## MgAlCrO$_4$ spinel (space group Imma)
ML-r²SCAN+U shifted to the HSE06 gap results
α at 589 nm (direct transitions only): 0.0 per μm

## Ag3Nb3O6(BO3)2 (space group P31m)
ML-r²SCAN shifted to the HSE06 gap results
α at 589 nm (direct transitions only): 0.0 per μm

## CsPuSnBr$_6$ (cesium plutonium tin bromide) (space group C2)
ML-r²SCAN+rVV10 shifted to the HSE06 gap results
α at 589 nm (direct transitions only): 0.0 per μm

## ZrZnP$_{14}$ (zirconium zinc phosphide) (space group Pnma)
ML-r²SCAN shifted to the HSE06 gap results
α at 589 nm (direct transitions only): 4.9 per μm

## Ga2ZrO5 (space group C2/m)
ML-r²SCAN shifted to the HSE06 gap results
α at 589 nm (direct transitions only): 0.0 per μm

## K$_3$YO$_3$ (potassium yttrium oxide) (space group P-1)
ML-r²SCAN+U shifted to the HSE06 gap results
α at 589 nm (direct transitions only): 0.0 per μm

## tripotassium phosphate (space group P3$_1$)
ML-r²SCAN shifted to the HSE06 gap results
α at 589 nm (direct transitions only): 0.0 per μm

## NaSrP3O9 (space group R-3c)
ML-r²SCAN shifted to the HSE06 gap results
α at 589 nm (direct transitions only): 0.0 per μm

## cesium hexafluorostannate (space group Fm-3m)
ML-r²SCAN shifted to the HSE06 gap results
α at 589 nm (direct transitions only): 0.0 per μm

## lithium sulfate (space group Fddd)
ML-r²SCAN shifted to the HSE06 gap results
α at 589 nm (direct transitions only): 0.0 per μm

## Sr4ZnFe3Si8O24 (space group P2)
ML-r²SCAN+U shifted to the HSE06 gap results
α at 589 nm (direct transitions only): 0.0 per μm

## Na$_3$PaS$_4$ (sodium protactinium sulfide) (space group P2$_1$/m)
ML-r²SCAN shifted to the HSE06 gap results
α at 589 nm (direct transitions only): 0.0 per μm

## BaPo$_2$F$_5$ (space group P-1)
ML-r²SCAN+U+rVV10 shifted to the HSE06 gap results
α at 589 nm (direct transitions only): 9.5 per μm

## AlSr$_2$Y$_6$O$_{12}$ (aluminum strontium yttrium oxide) (space group P1)
ML-r²SCAN shifted to the HSE06 gap results
α at 589 nm (direct transitions only): 1.4 per μm

## IrTaO$_4$ (iridium tantalum oxide) (space group I4$_1$md)
ML-r²SCAN shifted to the HSE06 gap results
α at 589 nm (direct transitions only): 0.0 per μm

## BaCu(GeO$_3$)$_2$ (space group P-1)
ML-r²SCAN shifted to the HSE06 gap results
α at 589 nm (direct transitions only): 0.0 per μm

## Cs$_2$CaMnBr$_6$ (cesium calcium manganese bromide) (space group R-3)
ML-r²SCAN+U+rVV10 shifted to the HSE06 gap results
α at 589 nm (direct transitions only): 0.0 per μm

## Ac3TlS6 (space group P21/m)
ML-r²SCAN shifted to the HSE06 gap + spin-orbit coupling results
α at 589 nm (direct transitions only): 3.5 per μm

## NaLiBeF$_4$ (sodium lithium beryllium fluoride) (space group Pnma)
ML-r²SCAN shifted to the HSE06 gap + spin-orbit coupling results
α at 589 nm (direct transitions only): 0.0 per μm

## Mg$_2$MnFeF$_{12}$ (magnesium manganese iron fluoride) (space group P1)
ML-r²SCAN shifted to the HSE06 gap results
α at 589 nm (direct transitions only): 0.2 per μm

## AgBrF$_5$ (space group P-1)
ML-r²SCAN+rVV10 shifted to the HSE06 gap results
α at 589 nm (direct transitions only): 0.0 per μm

## K$_3$La$_3$Ga$_6$Se$_7$S$_5$ (space group C2/m)
ML-r²SCAN+rVV10 shifted to the HSE06 gap results
α at 589 nm (direct transitions only): 0.0 per μm

## KCsGa$_2$Cl$_8$ (potassium cesium gallium chloride) (space group P-6)
ML-r²SCAN+rVV10 shifted to the HSE06 gap results
α at 589 nm (direct transitions only): 0.0 per μm

## barium nickelate (space group P6$_3$/mmc)
ML-r²SCAN+rVV10 shifted to the HSE06 gap results
α at 589 nm (direct transitions only): 0.0 per μm

## At$_3$I$_3$Cl$_4$ (space group P1)
ML-r²SCAN+rVV10 shifted to the HSE06 gap results
α at 589 nm (direct transitions only): 0.3 per μm

## CsSc$_2$F$_7$ (cesium scandium fluoride) (space group Cmmm)
ML-r²SCAN shifted to the HSE06 gap results
α at 589 nm (direct transitions only): 0.0 per μm

## Ba$_4$MgZnAs$_4$ (barium magnesium zinc arsenide) (space group P2$_1$)
ML-r²SCAN+rVV10 shifted to the HSE06 gap results
α at 589 nm (direct transitions only): 10.0 per μm

## CsRb$_3$Mo$_2$Br$_4$F$_8$ (space group P-1)
ML-r²SCAN+U shifted to the HSE06 gap results
α at 589 nm (direct transitions only): 0.0 per μm

## Y$_3$BiSb$_3$AsO$_{16}$ (space group P2$_1$/m)
ML-r²SCAN shifted to the HSE06 gap + spin-orbit coupling results
α at 589 nm (direct transitions only): 0.0 per μm

## CrGeSO$_6$ (space group P4$_2$nm)
ML-r²SCAN+U shifted to the HSE06 gap results
α at 589 nm (direct transitions only): 0.0 per μm

## SnSiS$_3$ (space group P1)
ML-r²SCAN+rVV10 shifted to the HSE06 gap results
α at 589 nm (direct transitions only): 0.0 per μm

## NiSbS$_3$ (space group C2/m)
ML-r²SCAN shifted to the HSE06 gap + spin-orbit coupling results
α at 589 nm (direct transitions only): 32.0 per μm